Estimates, from a fitted model

Columns: ML-estimated thermal conductivity λ [W m⁻¹ K⁻¹]; ML-estimated melting point [K]; ML-estimated Debye temperature [K]
SbNb2S 13, 1800, 300
Ba4ZnN8C4F2 (P2_1/c) 1.8, 1300, 290
TbH3 6.2, 1400, 430
SrFPbYS3 1.2, 1500, 270
CoSeTi 4.3, 1600, 390
KAgI2 0.41, 690, 120
Cd0.91Be0.09Se 2.8, 1400, 190
NaPrTi1.4Si0.6O6 1.5, 1700, 510